# ML estimates for possibly hypothetical materials (not simulated directly)

formula, symmetry, method, stiffness matrix element C33 [GPa]
InO, I4_1/a, ML-DFT (r2SCAN), 149
WHfSc, Imma, ML-DFT (r2SCAN), 183
PdFe3MnTi3, P-42m, ML-DFT (r2SCAN), 195
LuLa2Se, R-3m, ML-r²SCAN+rVV10, 72
Pd2Ca2As, Fdd2, ML-DFT (r2SCAN), 99
Au2RhAl3Zr6, I4cm, ML-DFT (r2SCAN), 177
TiCa2GeB4O12, Cc, ML-r²SCAN+U, 215
BeGe2P2, I-4m2, ML-r²SCAN+rVV10, 146
La4Sc6Ge3B14Rh25, P4/mbm, ML-DFT (r2SCAN), 321
BaZn2WN4, Pmn21, ML-DFT (r2SCAN), 188
Bi2OF4, R-3m, ML-DFT (r2SCAN), 114
Pt2Co4Sc3Zr3Hf2, C2/m, ML-DFT (r2SCAN), 186
Zn4AuPb2, Cmmm, ML-DFT (r2SCAN), 86
ScCuCoRu, R3, ML-DFT (r2SCAN), 212
Zr4ScGe3, I4/mcm, ML-DFT (r2SCAN), 214
Mn7SrN10F6, P2, ML-r²SCAN+U, 131
Co2Sb2O5, P-1, ML-r²SCAN+U, 105
Pd4Sr3Si2, P4/nmm, ML-DFT (r2SCAN), 81
La5PaGa3Ru2Rh2, C2/m, ML-DFT (r2SCAN), 108
Au4RhMn5, P6/mmm, ML-DFT (r2SCAN), 206
Sn2Sb4As3, Pmmm, ML-DFT (r2SCAN), 93
Nb2Si3As, Pmm2, ML-DFT (r2SCAN), 335
C12H12Dy2N2O16, P-1, ML-r²SCAN+rVV10, 63
AlCd14As, Amm2, ML-DFT (r2SCAN), 73
Ga5IrZr, P4/mmm, ML-DFT (r2SCAN), 203
NiTiScAs2, C2/m, ML-DFT (r2SCAN), 205
CuSnRh2, P4/mmm, ML-DFT (r2SCAN), 256
BiAl2Y3, P-3m1, ML-DFT (r2SCAN), 117
Zr6Sc12Al4Si9Mo2, P-62m, ML-DFT (r2SCAN), 193
Zn2BaPtSr, P4/nmm, ML-DFT (r2SCAN), 47
Zr9Sc9Al2Sn12AsRu3, P2/m, ML-DFT (r2SCAN), 171
Mg2SrTe2, I4/mmm, ML-DFT (r2SCAN), 59